Machine-learning estimates, not calculations

cubic V₃Ge(110) covered by hexagonal NbN(101̄0) by ML-r²SCAN+rVV10 => separation work 3.8 J/m²